Surrogate-model predictions

We ran ML-predicted r2SCAN+rVV10 on the cubic MgAg(100)/cubic zinc gallate (110) interface (remark: this method failed a lab check: work of separation) and found that its work of separation per unit area is 1.9 J/m^2.
When the cubic Mo3Ge(111)/rhombohedral thallium bismuth sulfide (0001) interface is calculated with ML-predicted r2SCAN+rVV10 (remark: this method failed a lab check: work of separation), the work of separation per unit area is 1.7 J/m^2.
We ran ML-predicted r2SCAN+rVV10 on the rhombohedral Bi3Se4(0001)/hexagonal Ti2InN(0001) interface and found that its work of separation per unit area is 3.6 J/m^2.
We ran ML-predicted r2SCAN+rVV10 on the cubic lanthanum antimonide (100)/cubic LuRh2(100) interface and found that its work of separation per unit area is 2.1 J/m^2.
When the bcc chromium(111)/cubic carbon(111) interface is calculated with ML-predicted r2SCAN+rVV10 (remark: this method failed a lab check: work of separation), the work of separation per unit area is 5 J/m^2.
When C2/c Li3TaO4(001) on Fd-3m MgAl2O4(100) is calculated with ML-predicted r2SCAN+rVV10, the work of separation per unit area is 1.6 J/m^2.
When the tetragonal Zr3Ge(100)/rhombohedral LaCuO3(01-12) interface is calculated with ML-predicted r2SCAN+rVV10, the work of separation per unit area is 7.5 J/m^2.
When the orthorhombic FeAl3Si2(110)/L10 NbIr(101) interface is calculated with ML-predicted r2SCAN+rVV10, the work of separation per unit area is 3.9 J/m^2.
We ran ML-predicted r2SCAN+rVV10 on the FeB-structured titanium monosilicide (110)/potassium(110) interface (remark: this method has passed no lab check, and failed one on pairs that react) and found that its interface separation energy is 0.9 J/m^2.
When the cubic SrPd2(100)/cubic MgAu(110) interface is calculated with ML-predicted r2SCAN+rVV10, the work of separation per unit area is 2.2 J/m^2.
When P6/mmm YCo5(0001) on Pm-3m CsAu(110) is calculated with ML-predicted r2SCAN+rVV10 (remark: this method failed a lab check: work of separation), the work of separation per unit area is 1.5 J/m^2.
When the hexagonal yttrium diboride (10-10)/orthorhombic yttrium monosilicide (001) interface is calculated with ML-predicted r2SCAN+rVV10, the work of separation per unit area is 3.3 J/m^2.